Surrogate-model predictions for real and hypothetical materials

Calculations on amorphous Sn54P27La12Ta7 oxide with ML-r²SCAN with HSE06's shift (remark: a learned potential made the glass; this method failed a lab check) yield an estimated band gap energy by the Tauc method of 3.80 eV.
With ML-DFT-r2SCAN, we obtain for Ni2Pd6Te (Immm) a shear modulus G of 41.2 GPa.
Calculations on the (112) surface of triclinic Tm2(Ti2O4)3·6H2O (P-1) (from the bulk band edges) with ML-r²SCAN+rVV10 (remark: 4f levels left out) yield an IP of 3.61 eV.
With ML-G0W0 with spin-orbit coupling, we obtain for ilmenite KO3Sb an estimated band gap of 5.62 eV.